Q: What does ML-DFT-r2SCAN give for the (11-20) surface plane of Zr (R-3m, No. 166)?
A: The r²SCAN ΔE_ads(S) is -3.85 eV.

Task: estimate the ML-r²SCAN with HSE06's shift result for amorphous La-Si-Sc-O (cation ratio La:Si:Sc = 46:43:11) (remark: a learned potential made the glass; this method failed a lab check).
Answer: estimated Tauc gap energy ET 6.12 eV

Task: estimate the ML-DFT-r2SCAN result for Cu4Sr7La3 (C2/m, No. 12).
Answer: plasma energy 1.59 eV

Q: What does ML-DFT-r2SCAN give for ZnCdGeS4 (I-4, No. 82) (at 300 K)?
A: The isotope-pure lattice thermal conductivity (LTC) is 6.5 W m⁻¹ K⁻¹.

Q: What does ML-DFT-r2SCAN give for Ag2AsS2 (Pc, No. 7)?
A: The effective mass of a hole (m*h) is 1.05 m_e.

Q: What does ML-DFT-r2SCAN give for Cd/Bi site exchange in BiAlCdTe (Pca21, No. 29) (charge: 0)?
A: The energy required to interchange two atoms on nearby lattice sites is 1.80 eV.

Task: estimate the ML-DFT-HSE06 result for MnH2Br2 (P32, No. 145).
Answer: estimated VBM–CBM gap 4.84 eV

Q: What does ML-r²SCAN+rVV10 give for Cs2HfSe3 (C2/m)?
A: The ΔHf is -1.59 eV per atom.

Q: What does ML-r²SCAN+rVV10 give for amorphous Si-Ta-O (cation ratio Si:Ta = 54:46) (remark: a learned potential made the glass)?
A: The modulus of elasticity is 72 GPa.

Q: What does ML-r²SCAN+rVV10 give for K3Sc2US6 (C2/m)?
A: The average lattice thermal conductivity κL at room temperature without isotope scattering (Boltzmann transport equation, r2SCAN) is 4.0 W m⁻¹ K⁻¹.

Q: What does ML-DFT-r2SCAN give for Ba7MoB6O18 (R-3, No. 148) (at 300 K)?
A: The isotope-pure lattice thermal conductivity (LTC) is 1.06 W m⁻¹ K⁻¹.

Task: estimate the ML-DFT-r2SCAN result for Lu4Cr2GaAsO16 (P-1).
Answer: optical dielectric constant calculated with r2SCAN 4.48

Task: estimate the ML-DFT-r2SCAN result for amorphous Ge57S23Te20 (remark: a learned potential made the glass).
Answer: DC dielectric constant 24.8

Task: estimate the ML-DFT-r2SCAN result for Ti5Mg8B8N6 (C2/m, No. 12).
Answer: ΔHf -1.02 eV per atom

Task: estimate the ML-r²SCAN with HSE06 band edges result for a beryllium substitutional on gallium (Be_Ga) in Ga2GeSiP4 (I-4, No. 82) (in the growth that favours it most) (remark: further charges may be stable).
Answer: energy of defect formation with the Fermi level at the gap centre 0.10 eV

Task: estimate the ML-DFT-r2SCAN result for the (113) surface plane of CrTiSiAs (P4/nmm, No. 129).
Answer: E_vac − EF 4.41 eV